Compound, Symmetry, Theory, Hole Frohlich coupling
Sr2Mg3Si7As2N2O6, R3m, ML-DFT (r2SCAN), 1.81